Estimates for ideal, clean interfaces

Task: estimate the surrogate r²SCAN+rVV10 result for Pb(111) deposited on Rb2PtCl6(111) (remark: this method failed a lab check: work of separation).
Answer: interface separation energy 0.43 J/m²

Q: What does surrogate r²SCAN+rVV10 give for CoSi2(111) deposited on CuAu3(111)?
A: The interface separation energy is 2.45 J/m².

Task: estimate the surrogate r²SCAN+rVV10 result for Im-3m W(100) on Pnma PtSi(011).
Answer: interface separation energy 4.32 J/m²

Task: estimate the surrogate r²SCAN+rVV10 result for Ag(001) on TaN-ended ε-TaN-type TaN(11−21) (remark: this method has passed no lab check, and failed one on pairs that react).
Answer: work of interfacial separation per unit area 2 J/m²

Q: What does surrogate r²SCAN+rVV10 give for Pnma IrGe(001) on Fm-3m Pd(100)?
A: The interface separation energy is 3.56 J/m².

Task: estimate the surrogate r²SCAN+rVV10 result for Zr3Te(110) deposited on AgCl(110) (remark: this method failed a lab check: work of separation).
Answer: interface separation energy 3.13 J/m²

Task: estimate the surrogate r²SCAN+rVV10 result for ErMg(111) deposited on LaSb(100).
Answer: interface separation energy 1.56 J/m²

Task: estimate the surrogate r²SCAN+rVV10 result for ZrW2(100) deposited on ZnGa2Se4(100) (remark: this method failed a lab check: work of separation).
Answer: interface separation energy 2.91 J/m²

Task: estimate the surrogate r²SCAN+rVV10 result for NbSe2(0001) deposited on Ti(10-11).
Answer: interface separation energy 2.96 J/m²

Q: What does surrogate r²SCAN+rVV10 give for Cu(110) deposited on Nb3Te(111)?
A: The interface separation energy is 3.85 J/m².

Q: What does surrogate r²SCAN+rVV10 give for Fd-3m YNi2(111) on Fm-3m Au(111)?
A: The interface separation energy is 3.17 J/m².

Q: What does surrogate r²SCAN+rVV10 give for Co2B(101) deposited on Ca2SiO4(100) (remark: this method failed a lab check: work of separation)?
A: The interface separation energy is 1.15 J/m².

Task: estimate the surrogate r²SCAN+rVV10 result for Ag2F(10-10) deposited on MoSi2(001).
Answer: interface separation energy 2.33 J/m²

Q: What does surrogate r²SCAN+rVV10 give for orthorhombic BaTiO3(100) deposited on Pr2O2Se(01-11)?
A: The interface separation energy is 1.52 J/m².

Q: What does surrogate r²SCAN+rVV10 give for Fd-3m LaNi2(110) on P42/nmc ZrO2(100) (remark: this method failed a lab check: work of separation)?
A: The interface separation energy is 1.95 J/m².

Task: estimate the surrogate r²SCAN+rVV10 result for Cmcm ZrTe5(010) on R-3m Sr2NBr(0001) (remark: this method failed a lab check: work of separation).
Answer: interface separation energy 0.42 J/m²

Q: What does surrogate r²SCAN+rVV10 give for Fm-3m Pd(100) on P6/mmm NbAu2(10-10)?
A: The interface separation energy is 5.43 J/m².

Task: estimate the surrogate r²SCAN+rVV10 result for Nb4O5(100) deposited on Si3Ge(112) [diamond structure (110)] (remark: this method failed a lab check: work of separation).
Answer: interface separation energy 2.82 J/m²

Task: estimate the surrogate r²SCAN+rVV10 result for Fm-3m Cu(100) on P63/m LaBr3(10-10) (remark: this method failed a lab check: work of separation).
Answer: interface separation energy 0.45 J/m²

Q: What does surrogate r²SCAN+rVV10 give for ZrRh3(111) deposited on NbTe2(10-1)?
A: The interface separation energy is 1.83 J/m².

Task: estimate the surrogate r²SCAN+rVV10 result for Cd(0001) on Ti-ended Ti5Si3(0001) (remark: this method has passed no lab check, and failed one on pairs that react).
Answer: work of interfacial separation per unit area 2.41 J/m²

Task: estimate the surrogate r²SCAN+rVV10 result for BaNb7O9(001) deposited on SiC(110) [F-43m] (remark: this method failed a lab check: work of separation).
Answer: interface separation energy 1.86 J/m²

Q: What does surrogate r²SCAN+rVV10 give for Fm-3m Co2FeAl(111) on C2/m Ni3Sn4(100)?
A: The interface separation energy is 3.59 J/m².

Q: What does surrogate r²SCAN+rVV10 give for HoTl(111) deposited on Au(100)?
A: The interface separation energy is 2.84 J/m².

Q: What does surrogate r²SCAN+rVV10 give for TiC(100) deposited on Hf3AlN(001)?
A: The interface separation energy is 3.41 J/m².

Q: What does surrogate r²SCAN+rVV10 give for Ir2Si(100) deposited on NdScO3(101) (remark: this method failed a lab check: work of separation)?
A: The interface separation energy is 2.26 J/m².

Task: estimate the surrogate r²SCAN+rVV10 result for V3B2(100) deposited on GaP(110) (remark: this method failed a lab check: work of separation).
Answer: interface separation energy 3.06 J/m²

Task: estimate the surrogate r²SCAN+rVV10 result for TiN(100) deposited on Pt2Si3(0001).
Answer: interface separation energy 1.52 J/m²

Task: estimate the surrogate r²SCAN+rVV10 result for ScB2(11-20) deposited on TaN(10-11) [P-62m].
Answer: interface separation energy 3.71 J/m²

Q: What does surrogate r²SCAN+rVV10 give for YbIn(110) deposited on YB2(10-11)?
A: The interface separation energy is 2.2 J/m².

Q: What does surrogate r²SCAN+rVV10 give for LiGa(110) deposited on CuAl(11-2)?
A: The interface separation energy is 2.03 J/m².

Q: What does surrogate r²SCAN+rVV10 give for RbLuSe2(0001) deposited on Rb2SnCl6(111)?
A: The interface separation energy is 0.25 J/m².